# Approximate values from a learned model for materials that may not exist

R-3 CaPdF6(01-12)/Fm-3m CaF2(110) stack
functional: ML-r2SCAN+rVV10
remark: this method failed a lab check
work of separation (WoS): 0.49 J/m²

Fm-3m HfN(100)/P42/nmc Zn3P2(100) stack
functional: ML-r2SCAN+rVV10
remark: this method failed a lab check
work of separation (WoS): 1.63 J/m²

I-42d AgAlTe2(110) on Amm2 KNbO3(010)
functional: ML-r2SCAN+rVV10
remark: this method failed a lab check
work of separation (WoS): 0.94 J/m²

Fm-3m TaC(100) on P4/nmm BaHBr(001)
functional: ML-r2SCAN+rVV10
remark: this method failed a lab check
work of separation (WoS): 0.43 J/m²

Pm-3m Sr3BiN(110)/I4/mcm W2B(101) stack, lattice match 2
functional: ML-r2SCAN+rVV10
remark: this method failed a lab check
work of separation (WoS): 2.01 J/m²

Pm-3n W(110)/I4/mcm Ba3SiO5(001) stack, lattice match 2
functional: ML-r2SCAN+rVV10
remark: this method failed a lab check
work of separation (WoS): 1.86 J/m²

Cmcm HfGe2(001)/P63/mmc WS2(0001) stack
functional: ML-r2SCAN+rVV10
remark: this method failed a lab check
work of separation (WoS): 0.41 J/m²

P63/mmc Ti2AlC(0001)/I4/mcm W5Si3(110) stack
functional: ML-r2SCAN+rVV10
remark: this method failed a lab check
work of separation (WoS): 4.79 J/m²

P63/mcm Y5Ge3(10-10)/Fm-3m TiN(100) stack
functional: ML-r2SCAN+rVV10
remark: this method failed a lab check
work of separation (WoS): 1.85 J/m²

Pnma CaZrO3(010)/P63/mmc Ti2AlN(0001) stack
functional: ML-r2SCAN+rVV10
remark: this method failed a lab check
work of separation (WoS): 2.70 J/m²

Fm-3m CaTe(100)/P-3m1 HfS2(0001) stack
functional: ML-r2SCAN+rVV10
remark: this method failed a lab check
work of separation (WoS): 0.29 J/m²

P4/nmm LaOCl(001)/P4/ncc Sr3SiO5(101) stack
functional: ML-r2SCAN+rVV10
remark: this method failed a lab check
work of separation (WoS): 0.90 J/m²

P6222 TaGe2(0001)/Pm-3m Ni3Ge(110) stack
functional: ML-r2SCAN+rVV10
remark: this method failed a lab check
work of separation (WoS): 4.65 J/m²

I41/amd Mo2N(001)/Fd-3m MgCu2(100) stack
functional: ML-r2SCAN+rVV10
remark: this method failed a lab check
work of separation (WoS): 2.80 J/m²

P63/mmc C(0001)/Pnnm CrB4(001) stack
functional: ML-r2SCAN+rVV10
remark: this method failed a lab check
work of separation (WoS): 0.40 J/m²

Pm-3m CuAu3(100)/F-43m AgI(100) stack
functional: ML-r2SCAN+rVV10
remark: this method failed a lab check
work of separation (WoS): 1.06 J/m²

Fm-3m CaF2(110)/Fd-3m La2Sn2O7(100) stack
functional: ML-r2SCAN+rVV10
remark: this method failed a lab check
work of separation (WoS): 1.31 J/m²

Fm-3m Pd(100) on C2/m Al2O3(100)
functional: ML-r2SCAN+rVV10
remark: this method failed a lab check
work of separation (WoS): 0.93 J/m²

I4/mmm Pt2Si(112) on R-3m AgScO2(01-12)
functional: ML-r2SCAN+rVV10
remark: this method failed a lab check
work of separation (WoS): 1.43 J/m²

P6/mmm VB2(10-11)/F-43m InP(110) stack
functional: ML-r2SCAN+rVV10
remark: this method failed a lab check
work of separation (WoS): 1.38 J/m²

P-3m1 ZrS2(0001)/P-6m2 WC(10-10) stack
functional: ML-r2SCAN+rVV10
remark: this method failed a lab check
work of separation (WoS): 0.41 J/m²

Pnma IrSi(010)/Fm-3m PmPo(100) stack
functional: ML-r2SCAN+rVV10
remark: this method failed a lab check
work of separation (WoS): 2.07 J/m²

Fm-3m LiH(100) on P63/mmc WS2(0001)
functional: ML-r2SCAN+rVV10
remark: this method failed a lab check
work of separation (WoS): 0.32 J/m²

Fm-3m Ag(111) on Fm-3m KBr(100)
functional: ML-r2SCAN+rVV10
remark: this method failed a lab check
work of separation (WoS): 0.37 J/m²

I-42d CuAlS2(110)/I-42m Cu2ZnSiTe4(001) stack
functional: ML-r2SCAN+rVV10
remark: this method failed a lab check
work of separation (WoS): 0.41 J/m²

Pm-3m NdCd(100)/Pbcn MgTe2O5(010) stack
functional: ML-r2SCAN+rVV10
remark: this method failed a lab check
work of separation (WoS): 4.85 J/m²

Fd-3m Si(100)/Pm-3m Cu3Au(111) stack
functional: ML-r2SCAN+rVV10
remark: this method failed a lab check
work of separation (WoS): 2.66 J/m²

I4/mmm Ba4As2O(001) on Fm-3m Al(111)
functional: ML-r2SCAN+rVV10
remark: this method failed a lab check
work of separation (WoS): 0.86 J/m²

Pm-3m Ca3SnO(100) on P21/c La2SiO5(100)
functional: ML-r2SCAN+rVV10
remark: this method failed a lab check
work of separation (WoS): 1.18 J/m²

Pm-3m HoTl(110)/Pnma LaGaO3(100) stack
functional: ML-r2SCAN+rVV10
remark: this method failed a lab check
work of separation (WoS): 2.34 J/m²

I4/mcm Zr2Ni(211) on Pnma YF3(101)
functional: ML-r2SCAN+rVV10
remark: this method failed a lab check
work of separation (WoS): 1.12 J/m²

F-43m CdS(110) on P42/mcm AgTaF6(001)
functional: ML-r2SCAN+rVV10
remark: this method failed a lab check
work of separation (WoS): 0.57 J/m²